- Ta₃GeC₂ (P6₃/mmc): ML-r2SCAN bulk modulus K 250 GPa
- AlLiK₂As₂ (P-4m2): ML-r²SCAN+rVV10 bulk modulus K 31.2 GPa
- lithium indium disulfide (LiInS₂) (Pna2₁): ML-r2SCAN bulk modulus K 40.0 GPa
- In₄ZnP₄S (Imm2): ML-r²SCAN+rVV10 bulk modulus K 70 GPa